Estimates, from a fitted model

Each compound, then its ML-estimated compression modulus [gigapascals]
Ti<sub>0.93</sub>Nb<sub>0.07</sub>Se<sub>2</sub> 38
Ge1 Pb2 S5 27
PrNiPd 100
CaGeS3 40
Ca4 O1 P1 Sb1 59
Ge4 N7 Sr1 Yb1 150
CaLa3Zn10Mo 63
F8 Sn1 Sr3 65